Ba3Be4Si4B4O21 in P21 by ML-r2SCAN => electronic permittivity 2.93
MgO<sub>9</sub>Sr<sub>2</sub>Ti<sub>3</sub> in P4/mmm by ML-r2SCAN => electronic permittivity by r2SCAN 5.59
CrKO<sub>8</sub>Rb<sub>2</sub> in I-42m by ML-HSE06 => electronic permittivity 2.49
Cu<sub>2</sub>Dy<sub>6</sub>K<sub>3</sub>O<sub>12</sub>V in P-1 by ML-r²SCAN+U and HSE06 => electronic permittivity 3.83